the TaTc–amorphous ZrO2 interface was studied in ML-DFT (r2SCAN) (remark: a learned potential made the glass), where its unrelaxed interfacial separation energy per unit area equals 3.3 J m⁻². Within ML-hybrid DFT (HSE06), amorphous As87La13 oxide (remark: a learned potential made the glass) is found to have an estimated Eg including tail states of 4.5 eV. Within ML-DFT (r2SCAN), BaBi2Al4O12 [I4/m] (remark: without LO-TO splitting) is found to have a highest phonon wavenumber at q = 0 (without LO–TO splitting) of 751 cm⁻¹. Within ML-r2SCAN+rVV10, the (310) surface of La5Te4I [I4/m] is found to have an E_vac − EF of 2.8 eV. Zn-doped La2O3 glass (7 cation % Zn) was studied in ML-r2SCAN with HSE06's shift (remark: a learned potential made the glass; this method failed a lab check), where its estimated Tauc gap equals 4.7 eV. Within ML-r2SCAN with HSE06's shift, Hf18.7Si15.9O57.5N7.8 glass (remark: a learned potential made the glass; this method failed a lab check) is found to have an estimated Tauc gap of 4.8 eV. Within an ML model of a learned potential, amorphous Ge15Ga12As7Te53Se13 is found to have a ρ of 5.1 g/cm³. Within ML-r2SCAN+rVV10, a Zn2SiS2(11-20) slab [No. 160] is found to have a surface formation energy of 0.8 J m⁻². Ag24NbP7Se32 [No. 8] was studied in ML-DD-r2SCANH with spin-orbit coupling, where its estimated Eg equals 1.5 eV. La3Sc2Zn10Ni5 [No. 160] was studied in ML-DFT (r2SCAN), where its estimated Eg equals 0.0 eV. a V3Mg(111) slab [No. 223] was studied in ML-DFT (r2SCAN), where its surface formation energy equals 1.9 J m⁻². Within ML-r2SCAN+rVV10, Si-Mg-Al-O glass (cation ratio Si:Mg:Al = 48:44:8) (remark: a learned potential made the glass) is found to have a Young's modulus E of 97 GPa. an Au4Hg(110) slab [No. 198] was studied in ML-DFT (r2SCAN), where its E_vac − EF equals 4.9 eV. Within ML-DFT (r2SCAN), the Au3Mg–amorphous SiO2 interface (remark: a learned potential made the glass; this method failed a lab check) is found to have an effective work function of the metal on the dielectric of 3.9 eV. the InAlP2 (001)–Mo3Ge interface was studied in ML-DFT (r2SCAN), where its interface energy per unit area equals 1.0 J m⁻². Within ML-hybrid DFT (HSE06), SnGe6S8 [No. 148] is found to have an estimated Eg of 1.2 eV. SrY2PtO5 [P4/mbm] was studied in ML-hybrid DFT (HSE06), where its estimated Eg equals 4.0 eV. Within ML-r2SCAN+rVV10 with HSE06 band edges, the cubic LaB6 (111)/hexagonal MnTe (10-12) contact (remark: this method failed a lab check) is found to have a Schottky barrier Φn of 0.7 eV. Within ML-r2SCAN+U and HSE06, Cr2GeO5 [No. 9] is found to have a static εr of 11. Within ML-DFT (r2SCAN), La2Nb2Pb [No. 127] is found to have a plasma frequency ωp of 2.8 eV. Ba5As2H2SO2 [No. 5] was studied in ML-r2SCAN+rVV10, where its electron effective mass equals 0.8 m0. Within ML-DFT (r2SCAN), a dilute Ag solute in La [P63/mmc] is found to have an enthalpy of dissolution of the solute from its elemental form of 0.0 eV. the junction between β-Al1.25Ga0.75O3 and β-Ga2O3, (010) orientation, at the in-plane lattice constant of β-In0.25Ga1.75O3 was studied in an ML model of a dielectric-dependent hybrid + spin-orbit coupling (remark: this method failed a lab check), where its conduction band discontinuity ΔEc (positive if higher in the second layer) equals -1.2 eV. Within ML-r2SCAN+rVV10, amorphous Si70P24Al6 oxide (remark: a learned potential made the glass) is found to have an energy of formation of -2.8 eV atom⁻¹.